At the ML-r2SCAN+rVV10 with HSE06 band edges level, a film of PtCoO2(01-12) [R-3m] on BaTiO3(100) [Amm2] (remark: this method failed a lab check) shows a Schottky barrier height for electrons of 0.69 eV.
At the ML-r2SCAN level, Ba4Ta7O15 (P4/mmm) shows a shear modulus G of 118 GPa.